amorphous Nb0.43Al0.32Mg0.25Ox
functional: ML-r2SCAN
remark: a learned potential made the glass
static dielectric constant ε0: 15.0